Formula; Symmetry; Theory; Result
BaCo2As2; P-3m1; ML-r²SCAN, quasi-harmonic to first order; direction-averaged linear expansion coefficient α_L(300 K) computed with the r2SCAN functional 14.0 ppm/K
Nd18Pb4W3O42; P6222; ML-r²SCAN; average linear thermal expansion coefficient at room temperature 7.3 ppm/K